Machine-learning estimates for known or invented materials (not first-principles results).

compound & symmetry & functional & result \\
\hline
Sb2SeBr4 & #1 & ML-r2SCAN + spin-orbit coupling & valence-band linear Rashba/Dresselhaus spin-splitting coefficient 0.2871 eV Å \\
V2ZrO6 & #29 & ML-DFT-HSE06 & total magnetic moment per atom 0.214 μB/atom \\
Zn5Pd2Ba5 & #12 & ML-DFT-r2SCAN & √⟨v_F²⟩ 3.70 ×10⁵ m/s \\
Cs2Mg2NpO6 & P21/c & ML-r2SCAN shifted to the HSE06 gap & birefringence at a wavelength of 589 nm 0.045 \\